According to ML-r²SCAN+rVV10, trigonal Sr3AlHfTaO9 (P3m1, trigonal) has a static permittivity of 31.1.
According to ML-r²SCAN, monoclinic Dy2GeO5 (C2/c, monoclinic) has a static permittivity of 11.3.
At the ML-r²SCAN level, tetragonal Li2SnSiS4 (I-42m, tetragonal) shows a static permittivity of 37.6.
According to ML-PBEsol+U, triclinic CuWO4 (P-1, triclinic) has a static permittivity of 13.7.
At the ML-r²SCANh level, YTm3O6 (C2) shows a static permittivity of 12.1.
At the ML-HSEsol level, orthorhombic K2AgTaS4 (Fddd, orthorhombic) shows a static permittivity of 7.3.
At the ML-r²SCANh level, orthorhombic SrTi4O9 (Pmmn, orthorhombic) shows a static permittivity of 31.2.
At the ML-r²SCAN and r²SCAN+rVV10 level, monoclinic Ba2Sr2SbSeN (Cc, monoclinic) shows a static permittivity of 21.2.
At the ML-r²SCAN level, rhombohedral KCrO2 (R-3m, rhombohedral) shows a static permittivity of 9.3.
At the ML-r²SCAN level, monoclinic Tl6Cu3Sb2PdS12 (C2, monoclinic) shows a static permittivity of 22.4.
According to ML-r²SCAN+U, with HSE06's ε∞, cubic Mg3MnO4 (Pm-3m, cubic) has a static permittivity of 11.9.
At the ML-r²SCAN level, monoclinic K2Rb2PbO4 (C2, monoclinic) shows a static permittivity of 8.4.
According to ML-r²SCAN, monoclinic BeTaBO5 (P21/c, monoclinic) has a static permittivity of 13.6.
According to ML-r²SCAN+U, with HSE06's ε∞, BaTa2O6 (P42/n) has a static permittivity of 43.5.
According to ML-r²SCAN, orthorhombic MgCl2 (Pbcn, orthorhombic) has a static permittivity of 6.25.
According to ML-r²SCAN, monoclinic Na3Sc2USe6 (C2/m, monoclinic) has a static permittivity of 16.1.
According to ML-r²SCAN, triclinic LaCu2InO5 (P-1, triclinic) has a static permittivity of 17.1.
At the ML-r²SCAN and r²SCAN+rVV10 level, HfHgBi2Se9 (R3) shows a static permittivity of 26.3.
At the ML-r²SCAN+rVV10 and PBEsol+U level, rhombohedral Ba3AgUS6 (R-3c, rhombohedral) shows a static permittivity of 15.8.
At the ML-r²SCAN level, triclinic CaGe5Sb2Te6Ir4Ru (P-1, triclinic) shows a static permittivity of 37.5.
According to ML-PBEsol+U, tetragonal GeSnRuO6 (I-42d, tetragonal) has a static permittivity of 18.9.
At the ML-r²SCAN level, NbOF3 (P212121) shows a static permittivity of 12.0.
At the ML-r²SCAN level, trigonal Al2Ti3Ge2O13 (P31m, trigonal) shows a static permittivity of 19.3.
At the ML-r²SCANh level, orthorhombic WO3(N2O4) (Imm2, orthorhombic) shows a static permittivity of 6.29.
At the ML-r²SCAN and r²SCAN+rVV10 level, orthorhombic Pr2NCl3 (Ibam, orthorhombic) shows a static permittivity of 11.7.
According to ML-r²SCANh, triclinic TiGe4O10 (P-1, triclinic) has a static permittivity of 19.9.
According to ML-r²SCAN, Ba5Mg2(BO3)4F2 (C2/c) has a static permittivity of 11.4.
At the ML-r²SCAN level, melilite-type Ca2BeSi2O7 shows a static permittivity of 9.1.
At the ML-r²SCAN level, tetragonal SrCN2 (P4/nmm, tetragonal) shows a static permittivity of 9.2.
According to ML-HSE, monoclinic ScInO3 (Pc, monoclinic) has a static permittivity of 16.7.
At the ML-HSE level, orthorhombic ZnInScO4 (Cmcm, orthorhombic) shows a static permittivity of 14.9.
According to ML-r²SCANh, tetragonal NaZnNbO4 (P4322, tetragonal) has a static permittivity of 14.4.